Machine-learning estimates, not calculations

[ML-estimated r2SCAN+rVV10] P63/mcm Y5Si3(10-10) on Pm-3m YZn(110): separation work = 2.51 J m⁻²
[ML-estimated r2SCAN+rVV10] Ag(100) [Fm-3m]/Cs2HgO2(001) [I4/mmm] interface (remark: this method failed a lab check: work of separation): separation work = 0.36 J m⁻²
[ML-estimated r2SCAN+rVV10] KLuS2(10-11) [R-3m]/MgF2(100) [P4_2/mnm] interface: separation work = 0.39 J m⁻²
[ML-estimated r2SCAN+rVV10] Co2Al9(001) [P2_1/c]/NdTe(100) [Fm-3m] interface: separation work = 1.68 J m⁻²
[ML-estimated r2SCAN+rVV10] NdCd(110) [Pm-3m]/IrSi(010) [Pnma] interface: separation work = 3.1 J m⁻²
[ML-estimated r2SCAN+rVV10] Cmcm VB(111) on I4/m Ti5Se4(110): separation work = 2.1 J m⁻²
[ML-estimated r2SCAN+rVV10] V3Si(111) [Pm-3n]/Al4C3(0001) [R-3m] interface (remark: this method failed a lab check: work of separation): separation work = 2.85 J m⁻²
[ML-estimated r2SCAN+rVV10] P63/mmc Cd(10-11) on Pm-3n Nb3Ge(111): separation work = 2.56 J m⁻²
[ML-estimated r2SCAN+rVV10] PrH2(111) [Fm-3m]/V3Sn(100) [Pm-3n] interface: separation work = 2.13 J m⁻²
[ML-estimated r2SCAN+rVV10] Re(0001) [P6_3/mmc]/InN(0001)B [P6_3mc] interface (remark: this method failed a lab check: work of separation): separation work = 3.53 J m⁻²
[ML-estimated r2SCAN+rVV10] YPt2(110) [Fd-3m]/YCrO3(001) [Pnma] interface (remark: this method failed a lab check: work of separation): separation work = 2.17 J m⁻²
[ML-estimated r2SCAN+rVV10] NbGa3(112) [I4/mmm]/Hf2Te(001) [C2/m] interface: separation work = 1.7 J m⁻²